Machine-learning estimates, not calculations

When Sn substituting for Hf as a nearest neighbour of the N_O substitutional defect in monoclinic HfO2 in P21/c is calculated with ML-estimated HSE06, the binding energy evaluated at the conduction band's bottom is -0.6 eV. We ran ML-estimated HSE06 on Fe at an interstitial site with As at a site normally held by C as its nearest neighbour in 4H-SiC and found that its binding energy of the complex formed via As_C(+1) + Fe_i(0) → As_C–Fe_i(+1) is 0.13 eV.